Surrogate-model predictions (not simulated directly)

ML-r²SCAN with HSE06's shift predicts that amorphous Te₄₃Se₃₂Ge₂₅ (remark: a learned potential made the glass; this method failed a lab check) has a predicted band gap energy by the Tauc method of 0.9 eV.
ML-r²SCAN with HSE06's shift predicts that amorphous TeO₂-Al₂O₃ (molar ratio 66.7:33.3) (remark: a learned potential made the glass; this method failed a lab check) has a predicted band gap energy by the Tauc method of 3.9 eV.